Estimates for ideal, clean interfaces

Calculations on R-3m Ba3Nb2O8 (0001) on Pn-3m Cu2O (111) with ML-r2SCAN+rVV10 yield a work of interfacial separation of 0.6 J m⁻².
Calculations on Ag(001) on GaN(10−10) (wurtzite structure) with ML-r2SCAN+rVV10 (remark: this method failed its lab check) yield a work of separation (WoS) of 1.37 J m⁻².
With ML-r2SCAN+rVV10, we obtain for Pmmn Cu3Sn(001) on P21/c SrNb2O6(101) (remark: this method failed a lab check: work of separation) a work of interfacial separation of 0.76 J m⁻².
Calculations on P4132 Ta3Al2C (100) on Pnma Co2Si (100) with ML-r2SCAN+rVV10 yield a work of interfacial separation of 5.83 J m⁻².
With ML-r2SCAN+rVV10, we obtain for P-421c Pd4S (001) on 4H SiC (11-20) (remark: this method failed a lab check: work of separation) a work of interfacial separation of 3.63 J m⁻².
Calculations on Im-3m Fe (110) on P-3m1 BaMg2Sb2 (0001) with ML-r2SCAN+rVV10 (remark: this method failed a lab check: work of separation) yield a work of interfacial separation of 1.83 J m⁻².
With ML-r2SCAN+rVV10, we obtain for I4/mmm BaO2 (110) on R-3 Y6WO12 (11-20) a work of interfacial separation of 1.1 J m⁻².
Calculations on P63/mmc Co (10-11) on Fm-3m PbS (100) with ML-r2SCAN+rVV10 (remark: this method failed a lab check: work of separation) yield a work of interfacial separation of 1.84 J m⁻².
With ML-r2SCAN+rVV10, we obtain for C2/m Ni3Sn4 (20-1) on R-3 Mo3Te4 (11-20) a work of interfacial separation of 0.91 J m⁻².
With ML-r2SCAN+rVV10, we obtain for P-3m1 ZrTe2(0001) on P6/mmm YSi2(10-11) a work of interfacial separation of 0.49 J m⁻².
With ML-r2SCAN+rVV10, we obtain for P-421m BaTe3(001) on Pca21 CoAsS(010) a work of interfacial separation of 0.68 J m⁻².
Calculations on Fm-3m ScB12 (111) on Fd-3m LuIr2 (111) with ML-r2SCAN+rVV10 yield a work of interfacial separation of 6.04 J m⁻².